{"compound": "AlAs2O6Te", "space_group": "No. 146", "method": "ML-HSE06", "estimated VBM–CBM gap [eV]": 2.30}
{"compound": "Al2AsGeK", "space_group": "No. 186", "method": "ML-HSE06", "estimated VBM–CBM gap [eV]": 0.79}
{"compound": "P2Zn3", "space_group": "No. 164", "method": "ML-HSE06", "estimated VBM–CBM gap [eV]": 0.69}
{"compound": "Rb2Se3Th", "space_group": "No. 12", "method": "ML-HSE06", "estimated VBM–CBM gap [eV]": 3.43}
{"compound": "CdBiO2I", "space_group": "C2/c", "method": "ML-HSE06", "estimated VBM–CBM gap [eV]": 3.21}
{"compound": "B2MnO6Zr", "space_group": "No. 160", "method": "ML-HSE06", "estimated VBM–CBM gap [eV]": 4.75}
{"compound": "K3Sc4Te8", "space_group": "No. 194", "method": "ML-HSE06", "estimated VBM–CBM gap [eV]": 0.00}
{"compound": "BrI6Li7", "space_group": "No. 146", "method": "ML-HSE06", "estimated VBM–CBM gap [eV]": 5.30}
{"compound": "CsRb2ThBr8", "space_group": "P2/m", "method": "ML-HSE06", "estimated VBM–CBM gap [eV]": 2.75}
{"compound": "Fe4H2K2Mn7O22", "space_group": "No. 2", "method": "ML-HSE06", "estimated VBM–CBM gap [eV]": 2.19}
{"compound": "Br2F4Ge3", "space_group": "No. 164", "method": "ML-HSE06", "estimated VBM–CBM gap [eV]": 3.88}
{"compound": "NaLi3Np2Se6", "space_group": "C2/m", "method": "ML-G0W0 with spin-orbit coupling", "estimated VBM–CBM gap [eV]": 2.06}
{"compound": "CeGd3O6", "space_group": "No. 206", "method": "ML-HSE06", "estimated VBM–CBM gap [eV]": 2.46}
{"compound": "As2Rb2Ru", "space_group": "No. 72", "method": "ML-HSE06", "estimated VBM–CBM gap [eV]": 0.09}
{"compound": "SrCe6O12", "space_group": "P-42m", "method": "ML-HSE06", "estimated VBM–CBM gap [eV]": 0.00}
{"compound": "Cr3GdO12Y", "space_group": "No. 2", "method": "ML-HSE06", "estimated VBM–CBM gap [eV]": 3.78}
{"compound": "BrF2NaTl2", "space_group": "No. 11", "method": "ML-HSE06", "estimated VBM–CBM gap [eV]": 3.64}
{"compound": "CdCl4V", "space_group": "No. 92", "method": "ML-HSE06", "estimated VBM–CBM gap [eV]": 3.21}
{"compound": "AlAsHgSe", "space_group": "No. 160", "method": "ML-HSE06", "estimated VBM–CBM gap [eV]": 1.22}
{"compound": "O6ScSn2W", "space_group": "No. 166", "method": "ML-HSE06", "estimated VBM–CBM gap [eV]": 0.69}
{"compound": "Pa4RaS10", "space_group": "No. 139", "method": "ML-HSE06", "estimated VBM–CBM gap [eV]": 0.00}
{"compound": "IrSe8Si15Te8", "space_group": "No. 1", "method": "ML-HSE06", "estimated VBM–CBM gap [eV]": 0.49}
{"compound": "BaCa2O8P2", "space_group": "No. 166", "method": "ML-HSE06", "estimated VBM–CBM gap [eV]": 7.28}
{"compound": "Ag8Bi7F32V", "space_group": "No. 139", "method": "ML-HSE06", "estimated VBM–CBM gap [eV]": 3.63}